Li5Tm2In3Se10 in P2_1, #4 was studied in ML-r2SCAN+rVV10, where its average lattice thermal conductivity κ_L at room temperature without isotope scattering (Boltzmann transport equation, r2SCAN) equals 1.62 W/(m·K).